These calculated values have been blurred a little, so none is exact

{"compound": "SnO", "system": "interstitial K with charge +1, tetragonal", "method": "approximate r2SCAN", "migration energy (within the (0 0 1) plane) [eV]": 0.31}
{"compound": "HfO2", "space_group": "Pca21", "system": "N on the O sublattice with one Sr atom in place of a host Hf atom as its nearest neighbour", "method": "approximate HSE06", "remark": "the host may rearrange around N_O–Sr_Hf(+3)", "transition level above valence band (+3/+2) [eV]": 0.84}
{"compound": "zircon, ZrSiO4", "system": "nearest-neighbor pair of Y on the Zr site and an Al atom occupying a Si site", "method": "approximate HSE06", "remark": "the host may rearrange around Al_Si–Y_Zr(+1)", "E(+1/0) − E_VBM [eV]": 0.05}
{"compound": "anatase TiO2", "system": "1NN complex of the O vacancy with the H_i defect", "method": "approximate HSE06", "remark": "the atom fills the vacancy", "charge-neutral pair binding energy [eV]": 0.99}
{"compound": "wurtzite AlN", "space_group": "P63mc", "system": "one Ti atom in place of a host Al atom with Zr at a site normally held by Al as its nearest neighbour", "method": "approximate HSE06", "location of ε(-1/-2) above the valence band edge [eV]": 5.06}
{"compound": "alpha-quartz SiO2", "system": "Ga_Si-P_Si pair", "method": "approximate HSE06", "binding energy evaluated at mid-gap [eV]": 1.59}
{"compound": "GaAs", "space_group": "F-43m", "system": "N interstitial [-1], zinc-blende", "method": "approximate HSE06", "rate-limiting migration barrier (in all three dimensions) [eV]": 1.31}
{"compound": "zinc-blende AlAs", "system": "Hf interstitial in the +1 charge state, unpaired electrons: 3", "method": "approximate r2SCAN", "remark": "If the spin changes on the way, to 1 unpaired electrons, the barrier in r2SCAN could be as low as 1.39 eV", "energy barrier for diffusion (excluding formation) (in all three dimensions) [eV]": 2.2}
{"compound": "4H-SiC", "system": "Mg replacing a Si atom beside B at a Si site", "method": "approximate HSE06", "remark": "B_Si–Mg_Si can rearrange into a lower defect", "binding energy associated with B_Si(-1) + Mg_Si(0) → B_Si–Mg_Si(-1) [eV]": 0.71}
{"compound": "HfZrO4", "space_group": "Pc", "system": "Mg on Hf's site next to Y on Zr's site, an ordered alloy", "method": "approximate HSE06", "remark": "the host may rearrange around Mg_Hf–Y_Zr(+1); the host may rearrange around Mg_Hf–Y_Zr(0)", "energy of the +1/0 transition above the valence band top [eV]": 1.02}
{"compound": "BAs", "system": "Ge on B moving with a neighbouring V_B in charge state -2, zinc-blende", "method": "approximate r2SCAN", "rate-limiting migration barrier (in all three dimensions) [eV]": 3.64}
{"compound": "β-Si3N4", "system": "Si substituting for N paired with an O atom at an interstitial site", "method": "approximate HSE06", "remark": "Si_N–O_i(+3) can rearrange into a lower defect; the host may rearrange around Si_N–O_i(+3); Si_N–O_i can rearrange into a lower defect", "Fermi-level-dependent binding energy at the valence band's top [eV]": 4.75}